Approximate values from a learned model for materials that may not exist (not first-principles results):

Compound  Space group  Functional  Result
SrSn2O2  I41/amd  ML-DFT-r2SCAN  hole polaron binding energy 52 meV
Ba4SrB3N6  No. 229  ML-DFT-r2SCAN  −Re(ε)/Im(ε) at a wavelength of 633 nm 0.00
SrCuAs(0001) [P63/mmc] covered by BeSe(111)A [F-43m]  -  ML-r2SCAN+rVV10  shortest nearest-neighbor distance across the interface 2.79 Å
Sr4ZrTiGe2O12  No. 2  ML-DFT-r2SCAN  modulus of elasticity 264 GPa